ML estimates (not calculations):

ML-r²SCAN run on In2Ga3BiPd18 in C2/m finished: Drude plasma energy (maximum over directions) = 3.75 eV